| Compound | Space group | Functional | Permittivity at 633 nm (ε1) |
|---|---|---|---|
| ScAgIn | No. 63 | ML-r2SCAN | -0.4 |
| Y2FeZnC | No. 123 | ML-r2SCAN | 4.4 |
| Y2AlB6 | P6/mmm | ML-r2SCAN | 4.3 |
| Ba3Zn | No. 221 | ML-r2SCAN | -6.8 |
| CeNiSb2 | No. 129 | ML-r2SCAN+rVV10 | -1.4 |
| In3Ga8Al3 | Immm | ML-r2SCAN | -45.5 |
| La6Rh4Pd | No. 121 | ML-r2SCAN | 2.6 |
| Ba2La6Y12Al3AgGe16 | Amm2 | ML-r2SCAN | 6.5 |
| Ti3VN4 | No. 221 | ML-r2SCAN | -8.5 |
| Ag6PdP | No. 123 | ML-r2SCAN | -8.4 |
| Cs2MgTlAs2 | No. 72 | ML-r2SCAN+rVV10 | 8.7 |
| Ba6RuPo2 | Fm-3m | ML-r2SCAN | 6.1 |
| ScCuAg2 | C2/c | ML-r2SCAN | -2.2 |
| Th2Mg3Ta4Nb3Bi4 | No. 123 | ML-r2SCAN | 6.2 |
| CoRh2Pt6 | Immm | ML-r2SCAN | -21.6 |
| GdScAsS2 | No. 62 | ML-r2SCAN+rVV10 | 6.7 |
| Cu2RuGa | No. 123 | ML-r2SCAN | 0.4 |
| Mn5Si3 | No. 193 | ML-r2SCAN | 2.2 |
| TaVCo | No. 14 | ML-r2SCAN | 1.1 |
| YTiGa3Ni13Sn2Pd | No. 119 | ML-r2SCAN | -7.1 |
| LaCoNiGa | No. 216 | ML-r2SCAN | -2.7 |
| EuFeGa3 | No. 221 | ML-r2SCAN | 8.9 |
| MgAu4 | No. 74 | ML-r2SCAN | -15.8 |
| MgAg2Al | No. 123 | ML-r2SCAN | -10.0 |